This document contains no calculations or measurements, only machine-learned estimates of what each named method would give. Some random noise has been added.

This section concerns a single Bi atom replacing Si at the buried interface of Ni3Ge-covered Si(110) (remark: an idealized interface), whose segregation energy (minimum dopant energy over interface sites minus its energy within the semiconductor) in ML-r2SCAN is -1.03 eV.
When the nearest-neighbour configuration of a single Bi atom replacing Te and Cl substituting for Te in zinc-blende ZnTe is treated with ML-HSE06, the pair binding strength (energy by which the neutral pair lies below its separate neutral constituents) is 2.0 eV.
At the ML-r2SCAN level, the interfacial work of separation (both surfaces relaxed, impurity retained by the one that binds it more strongly) for the Rh(001)/4H-type SiC(10-10) interface with a sheet density of 1.3e15 F atoms per cm² (remark: not checked against measurements) is 0.03 J/m2.
Next is Ru(0001) on CaF2(111) (fluorite structure) with an amount of B equivalent to 1/2 ML where the two meet (remark: this method failed a lab check: a work of adhesion's change between two substrates), where ML-r2SCAN+rVV10 puts the separation energy per unit area (after relaxation, impurity kept on the side that minimizes the energy) at 0.4 J/m2.
[ML-HSE06] The binding energy (energy released when two neutral defects form a neutral pair) for a vacancy on the Ti sublattice in rutile TiO2 after capturing Au at an interstitial site is 5.8 eV.
ML-r2SCAN | one Na atom in an interstitial position at an interface site in the Pt3Si/SiGe(001) stack (remark: an idealized interface) | segregation energy (final minus initial energy as the dopant leaves the semiconductor interior for the best interface site) | -0.79 eV
Q: What is the ML-r2SCAN interfacial dopant segregation energy for the RhSi (FeSi type)/Si(001) interface with an interstitial Cu atom (remark: an idealized interface)? A: -1.7 eV.
System: a complex of C substituting for O and an interstitial Ru atom at nearest-neighbour separation in BeO; functional: ML-HSE06; binding energy (separated minus paired, all defects neutral): about 6.5 eV.
For one Ni atom in an interstitial position added to a vacancy whose nearest neighbours include one Sn in germanium, the ML-HSE06 trapping energy (energy released when the neutral cluster binds one more neutral interstitial) is 2.9 eV.
Applied to a pair of adjacent defects in SiGe, ordered as zinc blende (the real alloy is random) comprising the Al-on-Ge substitution and Br substituting for Si (remark: all defects neutral), ML-HSE06 gives the defect-defect binding energy as 2.2 eV.
